Estimates for ideal, clean interfaces

Within ML-r²SCAN+rVV10, the NdPt<sub>2</sub>(100) (Fd-3m)/Gd<sub>3</sub>GaO<sub>6</sub>(110) (Cmc2<sub>1</sub>) interface (remark: this method failed a lab check: work of separation) is found to have a work of separation of 1.9 J/m^2.
the Zr<sub>5</sub>Si<sub>3</sub>(0001) (P6<sub>3</sub>/mcm)/Rh(111) (Fm-3m) interface was studied in ML-r²SCAN+rVV10, where its work of separation equals 4.8 J/m^2.
Within ML-r²SCAN+rVV10, Sb(0001) on ZrC(001) (rock salt structure) (remark: this method has passed no lab check, and failed one on pairs that react) is found to have a work of separation of 0.8 J/m^2.
the W(100) (Im-3m)/Ru<sub>7</sub>B<sub>3</sub>(11-20) (P6<sub>3</sub>mc) interface was studied in ML-r²SCAN+rVV10, where its work of separation equals 6.1 J/m^2.
Within ML-r²SCAN+rVV10, the CoGa(110) (Pm-3m)/CsCuO(100) (Cmcm) interface (remark: this method failed a lab check: work of separation) is found to have a work of separation of 0.8 J/m^2.
Within ML-r²SCAN+rVV10, the Ni<sub>2</sub>Ge(001) (Pnma)/TaNi<sub>3</sub>(100) (Pmmn) interface is found to have a work of separation of 4.1 J/m^2.
the AgAlTe<sub>2</sub>(110) (I-42d)/As<sub>2</sub>Se<sub>3</sub>(010) (P2<sub>1</sub>/c) interface was studied in ML-r²SCAN+rVV10, where its work of separation equals 0.3 J/m^2.
the AlB<sub>2</sub>(0001) (P6/mmm)/RuP<sub>2</sub>(010) (Pnnm) interface was studied in ML-r²SCAN+rVV10 (remark: this method failed a lab check: work of separation), where its work of separation equals 2.6 J/m^2.
Within ML-r²SCAN+rVV10, the CuAl(11-2) (C2/m)/TiPtSn(110) (F-43m) interface (remark: this method failed a lab check: work of separation) is found to have a work of separation of 2.8 J/m^2.
Rh(111) on RuB2(210) (ruthenium diboride structure) was studied in ML-r²SCAN+rVV10 (remark: this method has passed no lab check, and failed one on pairs that react), where its work of separation equals 4.3 J/m^2.
Within ML-r²SCAN+rVV10, the RuAl(110)–WO<sub>2</sub>(111) (tugarinovite structure) interface (remark: this method has passed no lab check, and failed one on pairs that react) is found to have a work of separation of 2.3 J/m^2.
Within ML-r²SCAN+rVV10, the Pr<sub>2</sub>O<sub>3</sub>(100) (Ia-3)/TmOI(001) (P4/nmm) interface is found to have a work of separation of 0.9 J/m^2.
Within ML-r²SCAN+rVV10, the Pd(111) (Fm-3m)/CdCN<sub>2</sub>(01-12) (R-3m) interface (remark: this method failed a lab check: work of separation) is found to have a work of separation of 1.2 J/m^2.
Within ML-r²SCAN+rVV10, the Rh(100) (Fm-3m)/Ba<sub>2</sub>MgWO<sub>6</sub>(100) (Fm-3m) interface (remark: this method failed a lab check: work of separation) is found to have a work of separation of 1.6 J/m^2.
the ScNbO<sub>4</sub>(110) (P2/c)/SiC(110) (F-43m) interface was studied in ML-r²SCAN+rVV10, where its work of separation equals 2.2 J/m^2.
the HoNiSb(110) (F-43m)/PbTi<sub>3</sub>O<sub>7</sub>(100) (P2<sub>1</sub>/m) interface was studied in ML-r²SCAN+rVV10, where its work of separation equals 1.1 J/m^2.